the a-Mg₀.₆Ge₀.₄O₁.₄–4H-SiC interface was studied in ML-r²SCAN with hybrid band edges (remark: a learned potential made the glass; this method failed a lab check), where its electron barrier equals 0.05 eV.
the a-Si₀.₈Hf₀.₂O₂–4H-SiC interface was studied in ML-r²SCAN with hybrid band edges (remark: a learned potential made the glass; this method failed a lab check), where its electron barrier equals 2.51 eV.
Within ML-r²SCAN with hybrid band edges, the a-Pr₀.₉Sc₀.₁O₁.₅–indium phosphide interface (remark: a learned potential made the glass; this method failed a lab check; 4f levels left out) is found to have an electron barrier of 2.35 eV.
the a-La₀.₈Sc₀.₂O₁.₅–4H-SiC interface was studied in ML-r²SCAN with hybrid band edges (remark: a learned potential made the glass; this method failed a lab check), where its electron barrier equals 0.21 eV.
amorphous Zr0.8Ga0.2O1.9 on Ge was studied in ML-r²SCAN with hybrid band edges (remark: a learned potential made the glass; this method failed a lab check), where its electron barrier equals 2.12 eV.
amorphous Ta0.9Ga0.1O2.4 on monolayer WS2 was studied in ML-r²SCAN with hybrid band edges (remark: a learned potential made the glass; this method failed a lab check), where its electron barrier equals 0.69 eV.
the a-Dy₀.₈Al₀.₂O₁.₅–tungsten disulfide monolayer interface was studied in ML-r²SCAN with hybrid band edges (remark: a learned potential made the glass; this method failed a lab check; 4f levels left out), where its electron barrier equals 3.00 eV.
Within ML-r²SCAN with hybrid band edges, amorphous Nb0.7Ta0.3O2.5 on InAlAs2 (remark: a learned potential made the glass; this method failed a lab check) is found to have an electron barrier of 0.41 eV.
the a-Al₀.₈Sc₀.₂O₁.₅–silicon interface was studied in ML-r²SCAN with hybrid band edges (remark: a learned potential made the glass; this method failed a lab check), where its electron barrier equals 1.70 eV.
amorphous AlTaO4 on InP was studied in ML-r²SCAN with hybrid band edges (remark: a learned potential made the glass; this method failed a lab check), where its electron barrier equals 2.37 eV.
Within ML-r²SCAN with hybrid band edges, the a-Ti₀.₉Sc₀.₁O₁.₉₅–gallium nitride interface (remark: a learned potential made the glass; this method failed a lab check) is found to have an electron barrier of 0.66 eV.
the a-Tb₀.₉Ba₀.₁O₁.₄₅–gallium nitride interface was studied in ML-r²SCAN with hybrid band edges (remark: a learned potential made the glass; this method failed a lab check; 4f levels left out), where its electron barrier equals 1.33 eV.